Estimates from a network trained on simulations for materials that may not exist (not first-principles results).

At the ML-r2SCAN level, Sc$_6$MnFeAu$_4$ in Pmma, #51 shows a bulk modulus of 97 GPa.